the interface of AgNbO₃ with CaTiO₃ grown on PbSnO₃(001) was studied in an ML model of a dielectric-dependent hybrid+SOC (remark: this method failed a lab check), where its E_c(CaTiO₃) - E_c(AgNbO₃) equals 0.65 eV.

BaCa₂TiO₅ in Immm, #71 was studied in ML-r2SCAN meta-GGA, where its low-frequency dielectric constant equals 39.5.

AcOI in P6₃/mmc, #194 was studied in ML-r2SCAN meta-GGA, where its CBM effective mass equals 0.51 m_0.

AgSnON in Pmc2₁, #26 was studied in ML-HSE06 hybrid DFT, where its predicted VBM–CBM gap equals 1.03 eV.

stannite Cu₂CdSnTe₄(001)/hexagonal ZnO(101̄0) was studied in ML-r2SCAN+rVV10 (remark: this method failed a lab check), where its ideal work of separation equals 0.77 J m⁻².

Within ML-r2SCAN+rVV10 with HSE06 band edges, NiAl(110) in contact with sinoite-type Si₂N₂O(110) is found to have an n-type SBH of 4.05 eV.

Within ML-r2SCAN meta-GGA, PtGeO in Pca21 is found to have a CBM effective mass of 0.32 m_0.

the SiThC₂(101̄7) surface in R3̄m, #166 was studied in ML-r2SCAN+rVV10, where its work function equals 3.24 eV.

The (10-10) surface of TaIr in P63/mmc was studied in ML-RPBE, where its H adsorption energy (RPBE) equals -0.69 eV.

Within ML-r2SCAN+rVV10 with HSE06 band edges, the tetragonal LaCuOSe(102)/cubic Si(111) interface is found to have an E_v(LaCuOSe) - E_v(Si) of -0.59 eV.

cubic HfO₂(111)/orthorhombic HfTe₅(010) was studied in ML-r2SCAN+rVV10 (remark: this method failed a lab check), where its ideal work of separation equals 0.31 J m⁻².

YMgZn₂Ga₂ in P3̄m1, #164 was studied in ML-r2SCAN meta-GGA, where its predicted VBM–CBM gap equals 0.00 eV.

Within ML-r2SCAN with HSE06 band edges, Hf₂Ga on top of AlN(101̄0) (remark: this method failed a lab check) is found to have an n-type SBH of 2.40 eV.

The Va(Be)[0] defect in BeSiSbP in Cc, #9 (Be-rich regime) was studied in ML-r2SCAN meta-GGA, where its ΔE_f equals 2.55 eV.

Within ML-r2SCAN+rVV10 with HSE06 band edges, monolayer BiOI on Td-WTe2 (remark: this method failed a lab check) is found to have an n-type SBH of -0.10 eV.

Within ML-r2SCAN+rVV10, AlGeSe glass (atomic ratio Al:Ge:Se = 9:7:84) (remark: a learned potential made the glass) is found to have a formation energy per atom of -0.15 eV/atom.

Within an ML model of a dielectric-dependent hybrid+SOC, the interface of β-Ga₂O₃ with β-Ga₀.₅Al₁.₅O₃ grown on β-AlIn₀.₅Ga₀.₅O₃(010) (remark: this method failed a lab check) is found to have an E_v(β-Ga₂O₃) - E_v(β-Al₁.₅Ga₀.₅O₃) of 0.16 eV.

Co4GeSi3 in P21/m was studied in ML-r2SCAN meta-GGA (remark: without LO-TO splitting), where its highest phonon wavenumber at q = 0 (without LO–TO splitting) equals 438 1/cm.

the interface of BaGe₀.₂₅Ti₀.₇₅O₃ with SrHfO₃ grown on LaGaO₃(001) was studied in an ML model of a dielectric-dependent hybrid+SOC (remark: this method failed a lab check), where its E_v(BaTi₀.₇₅Ge₀.₂₅O₃) - E_v(SrHfO₃) equals 0.62 eV.

the interface of β-Al₁.₅In₀.₂₅Ga₀.₂₅O₃ with β-AlGaO₃ grown on β-Ga₂O₃(2̄01) was studied in an ML model of a dielectric-dependent hybrid+SOC (remark: this method failed a lab check), where its E_c(β-AlGaO₃) - E_c(β-Al₁.₅In₀.₂₅Ga₀.₂₅O₃) equals -0.20 eV.

The (001) surface of LiMgTi2TaC2O3 in P21/m was studied in ML-r2SCAN meta-GGA, where its surface energy equals 0.91 J m⁻².

Within ML-r2SCAN+rVV10 with HSE06 band edges, C15 YNi₂(110) on a columbite CaNb₂O₆(010) substrate (remark: this method failed a lab check) is found to have an n-type SBH of 0.79 eV.

Within ML-r2SCAN+rVV10, the Va(Rh)[0] defect in Cu₂RhSe₄ in P2/m, #10 (Rh-rich regime) is found to have a ΔE_f of 2.42 eV.

The Oᵢ defect in NiO in C2/c, #15 was studied in ML-DD-RSH-CAM (remark: further charges may be stable), where its (1+/0) level relative to the valence band maximum equals 1.11 eV.